Q: What does ML-r²SCAN with HSE06 band edges give for GaP(001) with a VPd3 overlayer (remark: this method failed a lab check)?
A: The n-type barrier height is 1.26 eV.

Task: estimate the ML-r²SCAN with HSE06 band edges result for NiSi2 on AlGaN2(0001) (remark: this method failed a lab check).
Answer: n-type barrier height 1.35 eV

Q: What does ML-r²SCAN with HSE06 band edges give for AlGaSb2(110) with a ScPt overlayer (remark: this method failed a lab check)?
A: The n-type barrier height is 0.34 eV.

Q: What does ML-r²SCAN with HSE06 band edges give for Ti3SiC2 on 3C-SiC(110) (remark: this method failed a lab check)?
A: The n-type barrier height is 0.44 eV.

Q: What does ML-r²SCAN with HSE06 band edges give for InGaAs2(001) with a HfRh overlayer (remark: this method failed a lab check)?
A: The n-type barrier height is -0.16 eV.

Q: What does ML-r²SCAN with HSE06 band edges give for ZnO(10-10) with a NbZn3 overlayer (remark: this method failed a lab check)?
A: The n-type barrier height is 0.01 eV.

Task: estimate the ML-r²SCAN with HSE06 band edges result for 6H-SiC(0001) with an Y3Ge5 overlayer (remark: this method failed a lab check).
Answer: n-type barrier height 0.91 eV

Task: estimate the ML-r²SCAN with HSE06 band edges result for BP(110) with a LaC2 overlayer (remark: this method failed a lab check).
Answer: n-type barrier height 1.28 eV